Surrogate-model predictions

With ML-predicted HSE06 hybrid DFT, we obtain for a vacancy on the O sublattice paired with a substitutional Cd impurity at the Hf site in monoclinic HfO2 a pairing energy for E_F = E_v + E_g/2 (> 0 is attractive) of 1.9 eV.
Calculations on Na at an interstitial site paired with F at an interstitial site in 4H-SiC with ML-predicted HSE06 hybrid DFT (remark: shallow levels aren't counted) yield a (0/+2) transition level above the valence band of 0.57 eV.
With ML-predicted HSE06 hybrid DFT, we obtain for Sn on Al's site next to Ti on Al's site in wurtzite AlN [P63mc] a pairing energy for (Sn_Al-Ti_Al)⁻² formed from Sn_Al⁻¹ + Ti_Al⁻¹ (> 0 is attractive) of 0.23 eV.
Calculations on O at an interstitial site paired with a vacancy on the N sublattice in wurtzite GaN [P63mc, no. 186] with surrogate HSE06 hybrid DFT yield a pairing energy for (V_N-O_i)⁻¹ formed from V_N⁺¹ + O_i⁻² (> 0 is attractive) of 2.83 eV.
With ML-estimated HSE06 hybrid DFT, we obtain for Be at an interstitial site paired with a substitutional Se impurity at the O site in monoclinic ZrO2 [P21/c, no. 14] (remark: shallow levels aren't counted) a (+2/+4) transition level above the valence band of 1.33 eV.
With surrogate HSE06 hybrid DFT, we obtain for a substitutional Te impurity at the O site paired with a substitutional Li impurity at the Ga site in monoclinic Ga2O3 (remark: shallow levels aren't counted) a (-2/-1) double acceptor level above the valence band of 2.82 eV.